Surrogate-model predictions

Calculations on P63/mmc TiSe(10-10) on F-43m YPtSb(100) with ML-predicted r²SCAN+rVV10 (remark: this method failed a lab check: work of separation) yield a work of separation of 1.6 J/m². With ML-predicted r²SCAN+rVV10, we obtain for Os(0001) on Ca-ended CaZrO3(010) (orthorhombic perovskite structure) (remark: this method failed a lab check: a work of adhesion's change between two substrates) a work of separation of 1.3 J/m². Calculations on the WC-type MoP(101̄0)/trigonal Hf₂N₂S(011̄1) interface with ML-predicted r²SCAN+rVV10 (remark: this method failed a lab check: work of separation) yield a work of separation of 1 J/m². With ML-predicted r²SCAN+rVV10, we obtain for the orthorhombic HfSi₂(021)/hexagonal Hf₅Si₃(101̄0) interface a work of separation of 3.6 J/m².